At the ML-r²SCAN level, amorphous Al55Si32P13 oxide (remark: a learned potential made the glass) shows an ε(0) of 5.66.

According to ML-r²SCAN, amorphous indium-germanium-tellurium-selenium (18 at.% In, 10 at.% Ge, 18 at.% Te and 54 at.% Se) (remark: a learned potential made the glass) has an ε(0) of 17.4.

At the ML-r²SCAN level, amorphous Si55Zr45 oxide (remark: a learned potential made the glass) shows an ε(0) of 9.5.

At the ML-r²SCAN level, amorphous Si59Sn41 oxynitride with 42% N (remark: a learned potential made the glass) shows an ε(0) of 12.3.

At the ML-r²SCAN level, amorphous Hf60Si30As10 oxide (remark: a learned potential made the glass) shows an ε(0) of 11.7.

At the ML-r²SCAN level, a-Ti-La-O (cation ratio Ti:La = 70:30) (remark: a learned potential made the glass) shows an ε(0) of 28.0.

At the ML-r²SCAN level, a-Hf-La-Sr-O (cation ratio Hf:La:Sr = 43:29:28) (remark: a learned potential made the glass) shows an ε(0) of 18.7.

According to ML-r²SCAN, amorphous silicon-antimony-selenium (64 at.% Si, 12 at.% Sb and 24 at.% Se) (remark: a learned potential made the glass) has an ε(0) of 13.4.

According to ML-r²SCAN, amorphous Si72La25Ca3 oxide (remark: a learned potential made the glass) has an ε(0) of 8.5.

At the ML-r²SCAN level, amorphous Ni64La36 oxide (remark: a learned potential made the glass) shows an ε(0) of 18.4.

According to ML-r²SCAN, a-Nb-Si-O (cation ratio Nb:Si = 62:38) (remark: a learned potential made the glass) has an ε(0) of 12.0.

According to ML-r²SCAN, amorphous tin-tellurium-selenium (42 at.% Sn, 38 at.% Te and 20 at.% Se) (remark: a learned potential made the glass) has an ε(0) of 38.3.

At the ML-r²SCAN level, amorphous Bi oxynitride with 7% N (remark: a learned potential made the glass) shows an ε(0) of 25.3.

At the ML-r²SCAN level, a-(Al0.54Y0.46)2O3 (remark: a learned potential made the glass) shows an ε(0) of 13.2.

At the ML-r²SCAN level, a-Te-Sn-Al-In-O (cation ratio Te:Sn:Al:In = 29:25:23:23) (remark: a learned potential made the glass) shows an ε(0) of 14.0.

According to ML-r²SCAN, amorphous Bi48Sn42Ga10 oxide (remark: a learned potential made the glass) has an ε(0) of 20.0.